A fitted model's guesses for real and hypothetical materials (not first-principles results).

Q: What does ML-HSE06 give for InFeRu2 [P21/m, monoclinic]?
A: The predicted bandgap energy is 0.00 eV.

Task: estimate the ML-HSE06 result for W3Se2S2 [P1, triclinic].
Answer: predicted bandgap energy 0.42 eV